Estimated by a model fitted to DFT

| formula | space group | system | method | remark | result |
|---|---|---|---|---|---|
| ZnTe | F-43m | Ag migration by the interstitial mechanism, zinc-blende, charge +2 | ML-HSE | - | migration barrier 0.49 eV |
| zinc-blende Si0.5Ge0.5 | - | B substituting for Si adjacent to interstitial Be, ordered alloy | ML-estimated HSE | - | binding energy E_b ((B_{Si}–Be_{i})[+] formed from B_{Si}[-] + Be_{i}[2+], isolated defects minus complex) 0.97 eV |
| rutile titanium(IV) oxide | - | vacancy-assisted diffusion of substitutional P on O sites, singly positive | surrogate HSE | - | migration barrier 1.75 eV |
| bixbyite scandium(III) oxide | - | migration of the Fe interstitial, triply positive | ML-r²SCAN | - | migration barrier 1.66 eV |
| Ge (germanium) | - | substitutional Si adjacent to substitutional Te | surrogate HSE | - | binding energy E_b ((Si_{Ge}–Te_{Ge})[2+] formed from Si_{Ge}[0] + Te_{Ge}[2+], isolated defects minus complex) -0.08 eV |
| bixbyite yttrium(III) oxide | - | migration of the Sr interstitial, doubly positive | estimated HSE | - | migration barrier 1.77 eV |
| ordered Hf0.5Zr0.5O2 | Pc, No. 7 | N substituting for O adjacent to interstitial F, ordered alloy | estimated HSE | - | binding energy E_b ((N_{O}–F_{i})[5+] formed from N_{O}[5+] + F_{i}[0], isolated defects minus complex) 1.47 eV |
| CdTe (cadmium(II) telluride) | - | La substituting for Cd adjacent to interstitial Be | ML-estimated HSE | - | binding energy E_b (Fermi energy at the valence band edge, isolated defects minus complex) -0.55 eV |
| C | Fd-3m | Be on C's site next to interstitial Cl | surrogate HSE | - | binding energy E_b ((Be_{C}–Cl_{i})[0] formed from Be_{C}[-] + Cl_{i}[+], isolated defects minus complex) 4.21 eV |
| 4H-carborundum | P63mc, No. 186 | C antisite on the Si site adjacent to interstitial Fe | estimated HSE | - | binding energy E_b ((C_{Si}–Fe_{i})[0] formed from C_{Si}[0] + Fe_{i}[0], isolated defects minus complex) 0.91 eV |
| AlN (aluminium nitride) | - | Be substituting for Al adjacent to Re substituting for Al | ML-estimated HSE | shallow levels aren't counted | (0/-) acceptor level above the valence band 3.84 eV |
| GaAs (gallium monoarsenide) | - | migration of the Fe interstitial, doubly positive | ML-estimated HSE | - | migration barrier 0.6 eV |
| rutile germanium oxide | - | migration of the Cr interstitial, singly positive | surrogate HSE | - | migration barrier 0.5 eV |
| m-zirconium oxide | - | Sr substituting for Zr adjacent to a Zr vacancy defect | ML-estimated HSE | - | binding energy E_b ((Sr_{Zr}–Vac_{Zr})[4-] formed from Sr_{Zr}[2-] + Vac_{Zr}[2-], isolated defects minus complex) 0.74 eV |
| GaN (gallium mononitride) | - | Ga vacancy defect adjacent to interstitial Li | ML-predicted HSE | - | binding energy E_b ((Vac_{Ga}–Li_{i})[0] formed from Vac_{Ga}[-] + Li_{i}[+], isolated defects minus complex) 1.84 eV |
| θ-Al2O3 | C2/m | C on O's site next to Hf on Al's site | ML-estimated HSE | - | binding energy E_b ((C_{O}–Hf_{Al})[4+] formed from C_{O}[3+] + Hf_{Al}[+], isolated defects minus complex) -1.36 eV |
| β-trisilicon tetranitride | - | migration of the Cr interstitial, net charge 0 | ML-predicted r²SCAN | - | migration barrier 0.42 eV |
| monoclinic hafnium dioxide | - | interstitial Cr adjacent to interstitial K | ML-estimated HSE | shallow levels aren't counted | (3+/2+) triple donor level above the valence band 2.63 eV |
| InP (indium monophosphide) | - | vacancy-assisted diffusion of substitutional Re on In sites, net charge -4 | estimated r²SCAN | - | migration barrier 2.01 eV |
| diamond cubic Si | Fd-3m | Pt on Si's site next to interstitial vanadium (V, which isn't a vacancy) | surrogate HSE | shallow levels aren't counted | (+/0) donor level above the valence band 0.62 eV |
| 2H-MoS2 | P63/mmc | Na on Mo's site next to Sc on Mo's site | ML-estimated HSE | - | binding energy E_b ((Na_{Mo}–Sc_{Mo})[-] formed from Na_{Mo}[-] + Sc_{Mo}[-] + h⁺, isolated defects minus complex) 0.81 eV |
| low quartz (silicon(IV) oxide) | - | Ca substituting for Si adjacent to F substituting for O | ML-HSE | - | binding energy E_b ((Ca_{Si}–F_{O})[-] formed from Ca_{Si}[2-] + F_{O}[+], isolated defects minus complex) 4.2 eV |
| wurtzite ZnO | P63mc | Nb on Zn's site next to interstitial Co | ML-HSE | - | binding energy E_b ((Nb_{Zn}–Co_{i})[+] formed from Nb_{Zn}[+] + Co_{i}[+] + e⁻, isolated defects minus complex) -0.28 eV |
| Cu2O | Pn-3m | Zn migration by the interstitial mechanism, cuprite, charge +2 | ML-HSE | - | migration barrier 0.35 eV |